According to ML-HSE06 + SOC, the SiGe (Ge fraction 0.59375)–SiGe (Ge fraction 0.25) heterointerface on GaAs(110) (remark: this method failed a lab check) has a VBO (first layer relative to the second layer) of 0.20 eV.